Estimated by a model fitted to DFT

ML-predicted r2SCAN+rVV10 run on tetragonal TaO₂(100) deposited on rhombohedral Al₂O₃(011̄2) (remark: this method failed a lab check: work of separation) finished: work of separation W_sep = 1.1 J/m2